compound & space group & system & theory & remark & result \\
\hline
β-Ga$_{0.75}$Al$_{1.25}$O$_3$/β-Al$_{1.25}$In$_{0.25}$Ga$_{0.5}$O$_3$ heterojunction on a (010) β-Al$_{1.5}$Ga$_{0.5}$O$_3$ substrate & - & - & an ML model of a dielectric-dependent hybrid + spin-orbit coupling & this method failed a lab check & barrier height for electrons going from β-Al$_{1.25}$Ga$_{0.75}$O$_3$ to β-Al$_{1.25}$In$_{0.25}$Ga$_{0.5}$O$_3$ -0.7 eV \\
Sc$_2$CuAu$_3$Bi$_4$ & Pm & - & ML-r²SCAN & - & estimated VBM–CBM gap 0.0 eV \\
Zn$_3$Mo$_2$O$_9$(001) on a CuInSe$_2$(110) substrate & - & - & ML-r²SCAN+rVV10 with HSE06 band edges & - & barrier height for holes going from Zn$_3$Mo$_2$O$_9$ to CuInSe$_2$ -2.3 eV \\
Sc$_2$O$_3$–Ga$_2$O$_3$–La$_2$O$_3$ glass (45 mol% Sc$_2$O$_3$, 32 mol% Ga$_2$O$_3$, 23 mol% La$_2$O$_3$) & - & - & ML-r²SCAN & a learned potential made the glass & formation energy per atom -3.1 eV per atom \\
TiTaCo & Fddd & - & ML-r²SCAN & - & estimated VBM–CBM gap 0.0 eV \\
Si$_{18}$Se$_{64}$S$_{18}$ glass (at.%) & - & - & ML-HSE & a learned potential made the glass & estimated E$_g$ excluding tail states 2.6 eV \\
Ba$_{12}$Sr$_2$ThZr$_{15}$ & P$\bar{3}$m1 & - & ML-r²SCAN & - & ΔE$_f$ 0.1 eV per atom \\
2L-ZrTe$_3$ & - & - & ML-r²SCAN+rVV10 & this method failed a lab check & work of separation 0.38 J/m^2 \\
La$_2$O$_3$–BaO–ZrO$_2$–SiO$_2$ glass (44.9 mol% La$_2$O$_3$, 21.7 mol% BaO, 17.4 mol% ZrO$_2$, 15.9 mol% SiO$_2$) & - & - & ML-r²SCAN+rVV10 & a learned potential made the glass & volumetric mass density 5.7 g/cm^3 \\
CaMnTeO6 & P312 & - & ML-r²SCAN+U and HSE06 & - & high-frequency dielectric constant 4.0 \\
Y2FeS & Cmcm & - & ML-HSE & - & estimated VBM–CBM gap 0.0 eV \\
SiO$_2$–Sc$_2$O$_3$–TiO$_2$ glass (79.8 mol% SiO$_2$, 12.4 mol% Sc$_2$O$_3$, 7.9 mol% TiO$_2$) & - & - & ML-HSE & a learned potential made the glass & estimated band gap E$_g$ including band-tail states 5.0 eV \\
BSe2 & Pnma & Se vacancy & ML-r²SCAN with HSE06 band edges & further charges may be stable & trap level E$_t$ − E$_v$ (0/-) 1.9 eV \\
GaSb(001) with a La$_3$In overlayer & - & - & ML-r²SCAN & - & specific interfacial energy -2.1 J/m^2 \\
Al$_2$MoO$_6$ & P4$_2$/mnm & $\mathrm{C_{O}}$ center & ML-r²SCAN with HSE06 band edges & further charges may be stable & trap level E$_t$ − E$_v$ (0/-) 1.8 eV \\
Si0.73Y0.27O1.624N0.161 glass & - & - & ML-r²SCAN & a learned potential made the glass & estimated band gap E$_g$ including band-tail states 4.1 eV \\
GaP(001) with a ScRe$_2$ overlayer & - & - & ML-r²SCAN & - & specific interfacial energy 0.1 J/m^2 \\
TiTe$_2$/monolayer Sb$_2$Te$_3$ contact & - & - & ML-r²SCAN+rVV10 with HSE06 band edges & this method failed a lab check & electron injection barrier 0.4 eV \\
MgGeP$_2$(001) on a GdAlO$_3$(001) substrate & - & - & ML-r²SCAN+rVV10 with HSE06 band edges & 4f levels left out & barrier height for holes going from MgGeP$_2$ to GdAlO$_3$ 3.2 eV \\
CsKIrI$_6$ & P2$_1$ & - & ML-r²SCAN & - & CBM effective mass 4 m0 \\
Ca6GaN5 & P63/mcm & Na on Ca's site & ML-HSE & further charges may be stable & trap level E$_t$ − E$_v$ (0/-) 0.6 eV \\
Mg2In6Sn & Fmmm & neutral In vacancy, In-rich & ML-r²SCAN & - & formation energy 0.2 eV \\
CaTiV(PO$_4$)$_3$ & R3c & - & ML-r²SCAN+U & - & ΔE$_f$ -2.9 eV per atom \\
gallium nitride (GaN) & F$\bar{4}$3m & $\mathrm{P_{Ga}}$ center & ML-HSE & further charges may be stable & trap level E$_t$ − E$_v$ (+/0) 2.7 eV \\
ZrNb3N6 & P21/m & (30-1) surface & ML-r²SCAN & - & E$_{vac}$ − E$_F$ 4.6 eV \\
monolayer BiOI on VTe2 & - & - & ML-r²SCAN+rVV10 & - & unrelaxed work of adhesion 0.2 J/m^2 \\
Pd$_{14}$CuAu & Amm2 & - & ML-r²SCAN, quasi-harmonic to first order & - & average linear CTE at 300 K (r2SCAN) 12 10⁻⁶/K \\
NaP$_3$ & R3 & - & ML-HSE & - & estimated VBM–CBM gap 2.4 eV \\
CdZnTe$_2$(001) with a CaAg overlayer & - & - & ML-r²SCAN & - & specific interfacial energy -1.8 J/m^2 \\
BaSrGaRhO$_5$ & R3 & - & ML-r²SCAN & - & CBM effective mass 1.3 m0 \\
CuMgSnVO6 & P-1 & - & ML-r²SCAN+U & - & estimated VBM–CBM gap 1.0 eV \\
MgHfN2 & I41/amd & C on N's site & ML-HSE & further charges may be stable & trap level E$_t$ − E$_v$ (0/-) 0.5 eV \\